Values estimated by a neural network (not simulated directly)

We ran ML-HSE06 + spin-orbit coupling on the junction between In0.3125Al0.5Ga0.1875As and AlGaSb (Al fraction 0.25), strained to In0.6875Ga0.3125As (001) (remark: this method failed a lab check) and found that its conduction band offset Ec(second layer) − Ec(first layer) is 0.5 eV.
When a film of ZrGe on Ge (001) is calculated with ML-r²SCAN with HSE06 band edges (remark: this method failed a lab check), the electron barrier height is 0.5 eV.